| Formula | Space group | Functional | Result |
|---|---|---|---|
| trigonal GeNTiV | P-3m1 | ML-r2SCAN | stiffness matrix element C44 135.4 GPa |
| tetragonal ordered CeOBr0.5Cl0.5 | P4mm | ML-r2SCAN+U | valence-band separation Ev1 − Ev2 within the VBM spin channel 0.063 eV |
| tetragonal CsN2Rh2 | I4/mmm | ML-r2SCAN | bulk modulus of elasticity 62 GPa |
| trigonal CsF12K8Tl3 | P3 | ML-r2SCAN+rVV10 and r2SCAN | frequency of the strongest IR mode 212 1/cm |